None of the values below was calculated or measured; each is a machine-learned estimate of what the named method would yield. Some random noise has been added.

According to estimated HSE06, the incremental binding energy (separate cluster and interstitial minus the combined complex, all neutral) for one Al atom in an interstitial position trapped by a cluster of one Be substituted next to a vacancy in Si (Fd-3m) equals about 4.9 eV.
Applied to Li at an interstitial site added to a vacancy with one Ga on neighbouring lattice sites in Si, estimated HSE06 gives the interstitial trapping energy (energy before capture minus energy after, neutral charge states throughout) as 1.63 eV.
With estimated HSE06, the binding energy (drop in energy from two distant neutral defects to one neutral pair) for the Sn-on-Ge substitution as a nearest neighbour of Au at an interstitial site in germanium is 0.2 eV.
The estimated HSE06 pair dissociation energy (energy needed to split the neutral pair into isolated neutral defects) for the nearest-neighbour pair of substitutional Nb on the Ge site and interstitial F in SiGe, ordered as zinc blende (the real alloy is random) is 1.8 eV.
The short answer is that the estimated HSE06 neutral-state binding energy for one Fe atom in place of a host Ge atom next to the C-on-Ge substitution in SiGe, ordered as zinc blende (the real alloy is random) is 0.4 eV.
For reference, the estimated HSE06 pair stabilization energy (energy saved by combining two neutral defects into a neutral complex) for germanium containing Nb on a host lattice site and a substitutional Sn atom as nearest neighbours is 0.2 eV.
The entry for a complex of the Hf interstitial and interstitial Ta at nearest-neighbour separation in silicon records the estimated HSE06 defect binding energy (pair and separate parts all uncharged, positive means bound) as 1.3 eV.
For the complex binding energy (sum of the two neutral formation energies minus that of the neutral pair) of the 1NN complex of an extra Hf atom between lattice sites with the Pd_Si substitutional defect in silicon, estimated HSE06 yields 1.9 eV.
For an extra Pd atom between lattice sites bound to the N4V complex in germanium, the neutral-interstitial binding energy at the estimated HSE06 level of theory is about 0.9 eV.
Checked the estimated HSE06 binding energy (cost of moving the two defects far apart, all species neutral) for a single Co atom replacing Ge with one Mg atom in place of a host Ge atom as its nearest neighbour in germanium and got 0.8 eV.
In this work, the pair binding energy for a substitutional Al atom directly beside one Bi atom in place of a host Si atom in Si (Fd-3m) (remark: all defects neutral) at the estimated HSE06 level is 1.7 eV.
For a system consisting of a cluster of three N and one P substituted next to a vacancy in germanium (remark: all defects neutral), the estimated HSE06 cumulative binding energy is 6.93 eV.
